formula & symmetry & method & predicted band gap [eV] \\
\hline
MnW3O8 & P-1 & ML-HSE06 hybrid DFT & 0.77 \\
LaLuO$_3$ & I4$_1$/acd & ML-HSE06 hybrid DFT & 5.55 \\
Sb$_5$Se$_7$ & P2$_1$/m & ML-DD-r2SCANH with spin-orbit coupling & 0.39 \\
Ba$_{15}$AlTa$_4$Ti$_{12}$O$_{48}$ & P1 & ML-HSE06 hybrid DFT & 0.91 \\
Fr2Rb6Ba3SrO8 & R3 & ML-HSE06 hybrid DFT & 2.41 \\
K3Cd2ZnF9 & P3m1 & ML-HSE06 hybrid DFT & 5.37 \\
MgMn$_2$S$_3$ & P6$_3$/mcm & ML-HSE06 hybrid DFT & 3.03 \\
TaU$_2$N$_3$ & P4$_2$/mnm & ML-HSE06 hybrid DFT & 0.00 \\
CaPtGeO$_5$ & P1 & ML-HSE06 hybrid DFT & 2.21 \\
Ba$_3$TiTe$_5$ & Imm2 & ML-HSE06 hybrid DFT & 0.67 \\
Sn$_2$SeS$_3$ & Fm-3 & ML-HSE06 hybrid DFT & 1.59 \\
Lu$_3$Bi$_5$O$_{12}$ & P1 & ML-HSE06 hybrid DFT & 3.40 \\
Cs$_2$Mg$_3$H$_8$ & C2/m & ML-HSEsol & 3.98 \\
RbCaNpI$_3$Br$_3$ & P-31c & ML-HSE06 hybrid DFT & 3.63 \\
Ba$_2$YMnS$_5$ & Cmc2$_1$ & ML-HSE06 hybrid DFT & 0.51 \\
Lu2Si2S7 & P-1 & ML-HSE06 hybrid DFT & 3.30 \\
LiInS$_2$ & I-42d & ML-QSGW & 4.56 \\
CaZn2Si8SnHgP4 & P-1 & ML-HSE06 hybrid DFT & 0.66 \\
RhTaF$_6$ & Ia-3 & ML-HSE06 hybrid DFT & 2.47 \\
Ca$_2$GaCu$_5$Se$_2$O$_{12}$ & P2$_1$/c & ML-HSE06 hybrid DFT & 2.86 \\
YInSiO$_5$ & C2/c & ML-HSE06 hybrid DFT & 4.92 \\
K$_3$Tl$_2$GaO$_6$ & P2$_1$ & ML-HSE06 hybrid DFT & 2.28 \\
La$_2$ZnCuF$_{10}$ & C2 & ML-HSE06 hybrid DFT & 5.04 \\
TiN2O2F6 & P-3m1 & ML-HSE06 hybrid DFT & 4.53 \\